Calculated results with some random noise added

We ran approximate HSE06 on the +2 state of interstitially diffusing Mo in monoclinic HfO2 (unpaired electrons: 2) and found that its energy barrier for diffusion (excluding formation) (along [1 0 1]) is 2.8 eV.
We ran approximate HSE06 on a single H interstitial as a nearest neighbour of N on the O sublattice in theta-Al2O3 (C2/m) and found that its ε(0/-2) − E_V is 5.4 eV.